# Surrogate-model predictions for real and hypothetical materials

Calculations on bilayer HfTeS₄ with ML-r2SCAN+rVV10 (remark: this method failed a lab check) yield a work of separation of 0.256 J/m².

Calculations on a N dopant on an O site in tetragonal Cu₂LuO₂ScSe₂ [#99] with ML-HSE06 hybrid DFT (remark: further charges may be stable) yield a transition level above valence band (+1/0) of 0.01 eV.

Calculations on monoclinic Al₃AsO₅Zr [#11] with ML-r2SCAN, quasi-harmonic to first order yield a mean linear thermal expansion at 300 K by r2SCAN of 6.0 10⁻⁶/K.

Calculations on monoclinic Cr₂Ir₃Mn₂Y₉ [#12] with ML-r2SCAN meta-GGA yield a resistivity at 300 K of 151 μΩ cm.

Calculations on tetragonal MoPRe [#139] with ML-r2SCAN meta-GGA yield a shear modulus of 118 GPa.

Calculations on carbon in aluminum at 450 K with ML-r2SCAN meta-GGA yield a free energy of segregation to grain boundaries of -0.51 eV.

Calculations on the AlGaP (Al content 31.25%)/In₀.₅Ga₀.₅As₀.₁₈₇₅P₀.₈₁₂₅ heterojunction (substrate: GaAs(001)) with ML-HSE06 + SOC (remark: this method failed a lab check) yield an electron barrier from the first layer into the second of 0.09 eV.

Calculations on the nickel–scandium anti-site defect pair in cubic AcCu₆Ni₆Sc₃ [#225] (charge: 0) with ML-r2SCAN meta-GGA yield an energy to exchange two nearby atoms of 1.65 eV.

Calculations on the interface between Ti₂In₅ and BP(001) with ML-r2SCAN meta-GGA yield an interface energy of 1.13 J/m².

With ML-r2SCAN+rVV10 with HSE06 band edges, we obtain for the PtTe₂ monolayer/Hf(101̄0) interface (remark: this method failed a lab check) an electron barrier of 1.27 eV.

With ML-r2SCAN meta-GGA, we obtain for the (20-23) surface of ZrMg2 [P6222] a work function of 3.72 eV.

With ML-HSE06 + SOC, we obtain for the In₀.₉₃₇₅Al₀.₀₆₂₅As₀.₈₇₅Sb₀.₁₂₅/InAlAs (In content 81.25%) heterojunction (substrate: InAs(110)) (remark: this method failed a lab check) a hole barrier from the first layer into the second of 0.18 eV.